Surrogate-model predictions

A complex of a Be interstitial and a Te-on-O substitution in monoclinic HfO$_2$ (No. 14) was studied in estimated HSE06, where its binding energy (positive if they attract) (Te_O(0) + Be_i(+2) → Te_O–Be_i(+2)) equals 0.49 eV.